Estimated by a model fitted to DFT

With ML-hybrid DFT (HSE06), we obtain for As on Ga's site next to interstitial Ga in InGaZnO4 [P2/m] (an ordered alloy) (remark: shallow levels aren't counted) a (+1/+3) charge transition level above the VBM of 2.38 eV.
With ML-estimated hybrid DFT (HSE06), we obtain for interstitial Co diffusion in aluminum nitride (q=+2) a migration barrier of 1.67 eV.
With ML-predicted hybrid DFT (HSE06), we obtain for interstitial Cl next to interstitial H in wurtzite GaN [P63mc] (remark: shallow levels aren't counted) a (0/+1) charge transition level above the VBM of 1.83 eV.
With estimated hybrid DFT (HSE06), we obtain for Cl migration by the vacancy mechanism in GaAs [F-43m] (zinc-blende, on As's site, paired with a vacancy of As, charge -1) a migration barrier of 2.78 eV.
With ML-hybrid DFT (HSE06), we obtain for C at an interstitial site neighboring Na at the Sr position in tetragonal strontium titanate [I4/mcm] (remark: shallow levels aren't counted) a (+1/+3) charge transition level above the VBM of 2.2 eV.
Calculations on vanadium at an interstitial site neighboring Zn at the Al position in theta-alumina [C2/m] with ML-estimated hybrid DFT (HSE06) (remark: shallow levels aren't counted) yield a (0/+1) charge transition level above the VBM of 4.1 eV.
With estimated hybrid DFT (HSE06), we obtain for W at the Hf position neighboring Al at the Hf position in HZO [Pc] (atomically ordered alloy) a binding energy ((Al_Hf-W_Hf) (q = -5) formed from Al_Hf (q = -1) + W_Hf (q = -4), positive = bound) of -0.2 eV.
With estimated hybrid DFT (HSE06), we obtain for Ga at the Y position neighboring Be at the Y position in cubic yttrium oxide [Ia-3] a binding energy ((Be_Y-Ga_Y) (q = 0) formed from Be_Y (q = 0) + Ga_Y (q = 0), positive = bound) of 0.63 eV.